ML estimates for real and hypothetical materials

We ran an ML model of a learned potential on amorphous Al48S26Ti26 oxynitride with 34% N and found that its specific mass is 3.45 g/cm3.
When a neutral vacant selenium site (Va_Se) in orthorhombic Zn4Te3Se (space group Pmm2, no. 25) (selenium-rich environment) is calculated with ML-r²SCAN+rVV10, the formation energy is 3.83 eV.
We ran ML-r²SCAN+rVV10 on CsTaWN4 (space group P31m) and found that its hole mass is 1.19 m_0.
When cubic potassium sulfide (K2S) (space group Pm-3m, no. 221) is calculated with ML-r²SCAN, the estimated bandgap energy is 2.82 eV.
When Ge48Se39As13 glass is calculated with an ML model of a learned potential, the specific mass is 4.69 g/cm3.
When La0.91Zr0.09O0.19N0.91 glass is calculated with ML-r²SCAN with HSE06's shift (remark: a learned potential made the glass; this method failed a lab check), the estimated optical gap E_opt from Tauc extrapolation is 2.52 eV.
We ran ML-r²SCAN on a neutral vacant strontium site (Va_Sr) in orthorhombic Sr2NiO3 (space group Pnnm, no. 58) (strontium-rich environment) and found that its formation energy is 6.75 eV.
When the LiAlO2(100) (γ-LiAlO2 structure)/Be(0001) interface is calculated with ML-r²SCAN+rVV10 with HSE06 band edges, the n-type barrier height is 3.29 eV.
When Sr(001) on LaOBr(001) (matlockite structure) is calculated with ML-r²SCAN+rVV10 (remark: this method failed a lab check), the reversible work per unit area to separate the interface into two free surfaces is 0.31 J/m^2.
When orthorhombic SrSc2Ga4 (space group Immm, no. 71) is calculated with ML-PBEsol, the bulk modulus B0 is 64 GPa.
We ran ML-r²SCAN+rVV10 on rhombohedral Li4LuMgP3 (space group R3m, no. 160) (temperature: 300) and found that its isotope-pure κph at T = 300 K, averaged over directions (BTE, r2SCAN) is 3.3 W/(m K).
When CoGe2(201)/ThGe(100) is calculated with ML-r²SCAN+rVV10 (remark: this method failed a lab check), the work per unit area to separate the interface into two free surfaces is 2.23 J/m^2.
We ran ML-r²SCAN on Mn2Zn8Te5Se5 (space group R3m) and found that its hole mass is 0.64 m_0.
When Ta2O5-TeO2 glass (molar ratio 40.8:59.2) is calculated with ML-r²SCAN+rVV10 (remark: a learned potential made the glass), the gravimetric density is 6.65 g/cm3.
When orthorhombic La2In5Al5 (space group Pmmm, no. 47) is calculated with ML-r²SCAN, the unscreened plasma frequency is 5.11 eV.
We ran ML-r²SCAN with HSE06's shift on TeO2-SiO2-TiO2-BaO glass (molar ratio 57:23:12:8) (remark: a learned potential made the glass; this method failed a lab check) and found that its estimated optical gap E_opt from Tauc extrapolation is 3.70 eV.
When Al2O3-GeO2-ZnO-MgO glass (molar ratio 40.8:36.6:12.7:9.9) is calculated with ML-r²SCAN (remark: a learned potential made the glass), the low-frequency dielectric constant is 9.1.
We ran ML-r²SCAN+rVV10 on the TiO2(101) (anatase structure)/Y(0001) interface (remark: this method failed a lab check) and found that its reversible work per unit area to separate the interface into two free surfaces is 2.71 J/m^2.
We ran ML-r²SCAN on a neutral vacant hydrogen site (Va_H) in tetragonal YNi2H2C (space group I4/mmm, no. 139) (hydrogen-rich environment) and found that its formation energy is 0.79 eV.
When orthorhombic BAsS4 (space group Cmmm, no. 65) is calculated with ML-r²SCAN, quasi-harmonic to first order, the r²SCAN orientation-averaged coefficient of linear thermal expansion at 300 K is 19.7 10⁻⁶/K.
When triclinic Ba3ZrO5 (space group P1, no. 1) is calculated with ML-r²SCAN, the shear elastic modulus is 37.1 GPa.
We ran ML-r²SCANh on V2O5 (space group P21/c) and found that its formation energy is -2.44 eV per atom.
We ran ML-HSE06 + spin-orbit coupling on an In0.25Al0.1875Ga0.5625N/GaN heterostructure (substrate: GaN(10−10)) (remark: this method failed a lab check) and found that its CBO (second layer relative to the first layer) is 0.40 eV.
We ran ML-r²SCAN on glassy Co46Nb36Si18 (remark: a learned potential made the glass) and found that its ΔEf is -0.17 eV per atom.
When Mg2Y in contact with CdZnTe2(001) is calculated with ML-r²SCAN, the γ_int is -0.94 J/m^2.
We ran ML-r²SCAN on the (11-20) surface of Mg2LiTaNb2O6 (space group R3m) and found that its surface energy per unit area is 2.03 J/m^2.
We ran ML-r²SCAN with HSE06's shift on Ti0.54Al0.29Hf0.17O1.09N0.51 glass (remark: a learned potential made the glass; this method failed a lab check) and found that its estimated optical gap E_opt from Tauc extrapolation is 3.32 eV.
We ran ML-r²SCANh on orthorhombic In2FeCuS2O2 (space group I212121, no. 24) and found that its static dielectric constant κ is 17.3.
We ran ML-r²SCAN on amorphous Zn68Ga21Al11 oxide (remark: a learned potential made the glass) and found that its low-frequency dielectric constant is 11.6.
When In2O3-SiO2-PbO-Al2O3 glass (molar ratio 44.8:26.9:23.9:4.5) is calculated with ML-r²SCAN+rVV10 (remark: a learned potential made the glass), the gravimetric density is 6.17 g/cm3.
When InGaAs2(100) [zincblende (110)] on an AsS2(100) substrate is calculated with ML-r²SCAN+rVV10 with HSE06 band edges, the VBO (film relative to the substrate) is 0.96 eV.
When a film of Pr0.7Ba0.3O0.82N0.35 on InGaAs2 is calculated with ML-r²SCAN with hybrid band edges (remark: a learned potential made the glass; this method failed a lab check; 4f levels left out), the electron injection barrier is 1.33 eV.